# Neural-network predictions for materials that may not exist (not simulated directly)

| formula | symmetry | method | birefringence at 589 nm |
|---|---|---|---|
| Tl₂Ag₂TiS₄ | P4₂/mcm | an ML model of an independent-particle absorption spectrum (r2SCAN+rVV10, shifted to HSE06's gap) | 0.097 |
| Li₃CaCr₃Pb₂F₁₈ | P3̄1c | ML-r2SCAN+U shifted to the HSE06 gap | 0.0095 |
| C₆F₁₂O₁₄P₂Zn | P1̄ | ML-r2SCAN+rVV10 shifted to the HSE06 gap | 0.122 |
| SrGa₂Te₂Se₂ | P1 | ML-r2SCAN+rVV10 shifted to the HSE06 gap | 0.37 |
| C₂F₆N₂S | P1̄ | ML-r2SCAN+rVV10 shifted to the HSE06 gap | 0.233 |
| Gd₆Si₄PdPt₂S₂₀ | Cc | ML-r2SCAN shifted to the HSE06 gap | 0.197 |
| K₄TlBr₅ | I4/m | ML-r2SCAN shifted to the HSE06 gap+SOC | 0.031 |
| Cs₂AgPdBr₅ | P4/mmm | ML-r2SCAN+rVV10 shifted to the HSE06 gap | 0.91 |
| Bi₂O(SeO₄)₂ | P1̄ | ML-r2SCAN shifted to the HSE06 gap | 0.051 |
| NpH₃ | Cmc2₁ | ML-r2SCAN shifted to the HSE06 gap | 0.45 |
| CaWO₃ | R3̄ | ML-r2SCAN shifted to the HSE06 gap | 0.41 |
| C₁₀H₁₀F₂NiN₆O₂ | P1̄ | ML-r2SCAN+rVV10 shifted to the HSE06 gap | 0.41 |
| P11H18CdO10 | P-1 | ML-r2SCAN+rVV10 shifted to the HSE06 gap | 0.094 |
| Mg₂Al₂Te₅ | P3̄m1 | ML-r2SCAN+rVV10 shifted to the HSE06 gap | 0.167 |
| Rb₂H₂Cl₃F | P1̄ | ML-r2SCAN shifted to the HSE06 gap | 0.140 |
| NiZnV₄O₁₂ | C2 | ML-r2SCAN+U shifted to the HSE06 gap | 0.119 |
| Sn₃MoF₉ | Cc | ML-r2SCAN+U shifted to the HSE06 gap | 0.069 |
| Be2O3 | Pbam | ML-r2SCAN+U shifted to the HSE06 gap | 0.137 |
| Ca2ScCu2TaO8 | I4/mcm | ML-r2SCAN shifted to the HSE06 gap | 0.202 |
| C₁₁H₁₂N₂O₄Mo | P1̄ | ML-r2SCAN+rVV10 shifted to the HSE06 gap | 0.37 |
| Rb₂CdBr₄ | Pnma | ML-r2SCAN+rVV10 shifted to the HSE06 gap | 0.030 |
| KMnPdF₅ | Imma | ML-r2SCAN shifted to the HSE06 gap | 0.171 |
| C₁₆H₂₂N₈O | C2 | ML-r2SCAN+rVV10 shifted to the HSE06 gap | 0.32 |
| ZnAl2SnO6 | P1 | ML-r2SCAN+rVV10 shifted to the HSE06 gap | 0.040 |